Task: estimate the ML-r2SCAN meta-GGA result for LaSc3Cu2 intermetallic in P63/mmc.
Answer: unscreened plasma energy of free electrons 2.82 eV